HfYSe3 (C2/m)
functional: ML-r2SCAN
interband ε2 (3 eV): 6.2

V2Ni2Pd (P4/mbm)
functional: ML-r2SCAN
interband ε2 (3 eV): 26

InBa (R-3m)
functional: ML-r2SCAN
interband ε2 (3 eV): 8

IrRuLa2Si2 (P-4m2)
functional: ML-r2SCAN
interband ε2 (3 eV): 13

Ru5NiTa2B2 (P4/mbm)
functional: ML-r2SCAN
interband ε2 (3 eV): 26

Ni3Ca4Nb (I4/mmm)
functional: ML-r2SCAN
interband ε2 (3 eV): 9

CuTi2C6N3 (R-3m)
functional: ML-r2SCAN
interband ε2 (3 eV): 5.0

AgAu3Ca (I4mm)
functional: ML-r2SCAN
interband ε2 (3 eV): 5.8

OsMoSi (Pnma)
functional: ML-r2SCAN
interband ε2 (3 eV): 20

Cu2RhPt (I-4m2)
functional: ML-r2SCAN
interband ε2 (3 eV): 12

Ag3CaBa (Amm2)
functional: ML-r2SCAN
interband ε2 (3 eV): 3.9

BaRhGaSi2 (I-4)
functional: ML-r2SCAN
interband ε2 (3 eV): 13

Hf5Ni4Ga (P4/m)
functional: ML-r2SCAN
interband ε2 (3 eV): 15

Y5Zn3Si4Pd3Au4 (P-62m)
functional: ML-r2SCAN
interband ε2 (3 eV): 13

Ni6GaIn2Mn3 (P-62m)
functional: ML-r2SCAN
interband ε2 (3 eV): 11

Zn3Pd4La2Ge (P-4m2)
functional: ML-r2SCAN
interband ε2 (3 eV): 9

W4B3 (C2/m)
functional: ML-r2SCAN
interband ε2 (3 eV): 15

La2B5Ir5 (Pmmm)
functional: ML-r2SCAN
interband ε2 (3 eV): 15

CuPd6La2 (Fm-3m)
functional: ML-r2SCAN
interband ε2 (3 eV): 16

Eu3Lu2Ga9Au4 (P63/mmc)
functional: ML-r2SCAN
interband ε2 (3 eV): 15

Sr3Pd2Sb3 (Cmcm)
functional: ML-r²SCAN+rVV10
interband ε2 (3 eV): 10

Bi3La8Sb3 (C2)
functional: ML-r²SCAN+rVV10
interband ε2 (3 eV): 12

AlZn7Ag3 (P3m1)
functional: ML-r2SCAN
interband ε2 (3 eV): 9

Ni4PdCo3 (P4/mmm)
functional: ML-r2SCAN
interband ε2 (3 eV): 13

Al4RuBaSi2 (P4/mmm)
functional: ML-r2SCAN
interband ε2 (3 eV): 16

Ir4HgFe4Ba (P-6m2)
functional: ML-r2SCAN
interband ε2 (3 eV): 16

Ru2ZnSb2 (I4/mmm)
functional: ML-r2SCAN
interband ε2 (3 eV): 13

CoMgSr3 (C2/m)
functional: ML-r2SCAN
interband ε2 (3 eV): 4.6

Au8RhSn5Al3 (P4/mmm)
functional: ML-r2SCAN
interband ε2 (3 eV): 10

Au6GaZn2 (C2/m)
functional: ML-r2SCAN
interband ε2 (3 eV): 8

Al4GaMn3Ca2 (P-4m2)
functional: ML-r2SCAN
interband ε2 (3 eV): 11

Sc6IrZn (I4/mmm)
functional: ML-r2SCAN
interband ε2 (3 eV): 10